| compound | space group | theory | remark | result |
|---|---|---|---|---|
| BaYMgNbO₆ | P1 | ML-r²SCAN | - | bulk modulus 142 GPa |
| Ba2Cu4GaSi3 | P-4m2 | ML-r²SCAN | - | bulk modulus 73 GPa |
| ErSb contact to 6H-SiC(0001) | - | ML-r²SCAN | - | interface energy 1.8 J/m² |
| Zr₂CuSb₃ | P4̄m2 | ML-r²SCAN, quasi-harmonic to first order | - | mean linear thermal expansion at 300 K by r2SCAN 12 10⁻⁶/K |
| UTa₃N₄ | R3̄m | ML-r²SCAN | - | bulk modulus 300 GPa |
| BaCl₂(100) [Pnma]/SrHCl(001) [P4/nmm] stack | - | ML-r²SCAN+rVV10 with HSE06 band edges | - | valence offset (film less substrate) -1.4 eV |
| Ti₃Cu₄O₉ | P1̄ | ML-r²SCAN+U | - | hole mass 7 m_e |
| largely disordered HfPt/a-ZrO₂ interface | - | ML-r²SCAN | a learned potential made the glass; this method failed a lab check | effective work function 3.7 eV |
| Ac2Si2O7 | C2/m | ML-r²SCAN, quasi-harmonic to first order | - | mean linear thermal expansion at 300 K by r2SCAN 2 10⁻⁶/K |
| non-crystalline Ga₂O₃-SrO (molar ratio 48.1:51.9) | - | an ML model of a learned potential | - | density 4.2 g/cm³ |
| Pd(111) on top of Al₂SiO₅(001) | - | ML-r²SCAN+rVV10 with HSE06 band edges | - | electron barrier 4.2 eV |
| C10H6SrN4O4 | P-1 | ML-r²SCAN and r²SCAN+rVV10 | - | electronic permittivity 2.9 |